Compound, Space group, Case, Theory, Position of filled surface states above the valence band edge [eV]
chromium trioxide (CrO3), "R3c, No. 161", (11-20) surface, ML-r²SCAN, 0.335
InMnAsO, P4/nmm, (102) surface, ML-r²SCAN, 0.254
dicesium disulfide (Cs2S2), "P-62m, No. 189", (10-10) surface, ML-r2SCAN+rVV10, 0.423
BaHfWO6, Cc, (11-1) surface, ML-r²SCAN, 0.530
(21-3) GdCd3SbO10 surface, "Pm, No. 6", -, ML-r²SCAN, 0.344
Ca(IO3)2, P21/c, (010) surface, ML-r²SCAN, 0.322
(010) Ag2PdP2O7 surface, "C2/c, No. 15", -, ML-r²SCAN, 0.218
(100) ordered Mg0.25Hg0.75Te surface, "P-43m, No. 215", -, ML-r2SCAN+rVV10, 0.216
nickel pyroarsenate (Ni2As2O7), "C2/m, No. 12", (11-1) surface, ML-r2SCAN+U, 0.489
(10-1) C16H14O2S surface, "P-1, No. 2", -, ML-r2SCAN+U, 0.157
(100) AuGaCr4S8 surface, "F-43m, No. 216", -, ML-r²SCAN, 0.220
Na2NbO2(PO4), C2/c, (001) surface, ML-r²SCAN, 0.313
Nb2O5, C2/c, (100) surface, ML-r²SCAN, 0.66
iron(III) tantalate (FeTaO4), "C2/m, No. 12", (001) surface, ML-r2SCAN+U, 0.252
(0001) CoMg(CO3)2 surface, "R-3, No. 148", -, ML-r²SCAN, 0.340
NaLaO2, I41/amd, (213) surface, ML-r²SCAN, 0.261
barium hexafluorotitanate (BaTiF6), "R-3m, No. 166", (10-10) surface, ML-r²SCAN, 0.249
CaNb2O(As4O13)(As2O7), "C2/m, No. 12", (110) surface, ML-r²SCAN, 0.80
(100) Cs3Co(BrO2)6 surface, "Fm-3, No. 202", -, ML-r2SCAN+U, 0.141
(111) K4Ba3F10 surface, "Cmce, No. 64", -, ML-r²SCAN, 0.268
(110) RbSrAlF6 surface, "I4/m, No. 87", -, ML-r²SCAN, 0.535
(010) BaSr2Ge3O9 surface, "P-1, No. 2", -, ML-r²SCAN, 0.388
(10-10) BiPtSbO6 surface, "P-31c, No. 163", -, ML-r²SCAN, 0.239
(10-10) stillwellite-type strontium borophosphate surface, -, -, ML-r²SCAN, 0.472
(110) CsAlGe2O6 surface, "C2/c, No. 15", -, ML-r²SCAN, 0.69
FeMnF5, P-1, (1-13) surface, ML-r2SCAN+U, 0.168
(110) Fr2AgAlF6 surface, "Fm-3m, No. 225", -, ML-r²SCAN, 0.340
(001) Na8Ti5O14 surface, "P-1, No. 2", -, ML-r²SCAN, 0.248
RbBaAsO4, Pnma, (210) surface, ML-r²SCAN, 0.439
(21-1) BaSrSi3O8 surface, "P2_1/c, No. 14", -, ML-r²SCAN, 0.82
(102) RaSr7W8N16O8 surface, "P2_1, No. 4", -, ML-r²SCAN, 0.306
(110) Na3Gd3BeAl2S10 surface, "P-1, No. 2", -, ML-r²SCAN, 0.323